{"compound": "CdTcO₄Cl", "space_group": "C2/m, monoclinic", "method": "ML-DFT (r2SCAN)", "G-modulus [GPa]": 9.0}
{"compound": "Zr₄Ir", "space_group": "C2/m, monoclinic", "method": "ML-DFT (r2SCAN)", "G-modulus [GPa]": 46.7}